Formula & Space group & Theory & ω_p,min [eV] \\
\hline
TiMn3P2 & #12 & ML-r2SCAN+rVV10 & 1.56 \\
Rh2ZnGe & #51 & ML-r²SCAN & 4.31 \\
Cu3Pd2Ge & #164 & ML-r²SCAN & 5.23 \\
Ga4AuH5 & #139 & ML-r²SCAN & 4.96 \\